Estimated by a model fitted to DFT

hexagonal PtSb(10-10) with an orthorhombic ScGe2(010) overlayer | estimated r2SCAN+rVV10 | interface separation energy: 1.69 J m⁻²
R-3m LiCoO2(10-14) on I-4 Cu2ZnSnSe4(100) | estimated r2SCAN+rVV10 | interface separation energy: 0.38 J m⁻²
P4/mmm BaNb4O6(001) on Fm-3m SnTe(100) | estimated r2SCAN+rVV10 (remark: this method failed a lab check: work of separation) | interface separation energy: 0.77 J m⁻²
I4/mmm In(101) on Fd-3m MgAl2O4(110) | estimated r2SCAN+rVV10 (remark: this method failed a lab check: work of separation) | interface separation energy: 0.67 J m⁻²
monoclinic Lu2WO6(001) with a body-centered cubic K(110) overlayer | estimated r2SCAN+rVV10 (remark: this method failed a lab check: work of separation) | interface separation energy: 1.01 J m⁻²
tetragonal AgGaS2(103) with an orthorhombic ScGe(111) overlayer | estimated r2SCAN+rVV10 (remark: this method failed a lab check: work of separation) | interface separation energy: 1.53 J m⁻²
emplectite BiCuS2(001) with an orthorhombic SrSi6N8(110) overlayer | estimated r2SCAN+rVV10 | interface separation energy: 1.38 J m⁻²
P6/mmm HfB2(10-11) on P-3m1 SrMg2Sb2(10-11) | estimated r2SCAN+rVV10 (remark: this method failed a lab check: work of separation) | interface separation energy: 1.55 J m⁻²
AgMg(110)/quartz-type SiO2(0001) stack | estimated r2SCAN+rVV10 (remark: this method failed a lab check: a work of adhesion's change between two substrates) | work of interfacial separation per unit area: 0.28 J m⁻²
P63/mmc Ti3Al(10-10) on Fm-3m Mg2Sn(111) | estimated r2SCAN+rVV10 (remark: this method failed a lab check: work of separation) | interface separation energy: 1.96 J m⁻²
cubic InAs(110) with a hexagonal Hf3Al3C5(0001) overlayer | estimated r2SCAN+rVV10 (remark: this method failed a lab check: work of separation) | interface separation energy: 1.79 J m⁻²
chalcopyrite CuAlTe2(110) with a rhombohedral Bi3Se4(0001) overlayer | estimated r2SCAN+rVV10 (remark: this method failed a lab check: work of separation) | interface separation energy: 0.46 J m⁻²
α-Co2Si(100) with a β-MoTe2(001) overlayer | estimated r2SCAN+rVV10 | interface separation energy: 1.78 J m⁻²
I4/mcm Fe2B(001) on P41212 SiO2(001) | estimated r2SCAN+rVV10 (remark: this method failed a lab check: work of separation) | interface separation energy: 2.47 J m⁻²
Pna21 CdP2(100) on Pnma GdAlO3(100) | estimated r2SCAN+rVV10 | interface separation energy: 0.92 J m⁻²
bct In(110) with an orthorhombic Ni2Si(001) overlayer | estimated r2SCAN+rVV10 | interface separation energy: 2.39 J m⁻²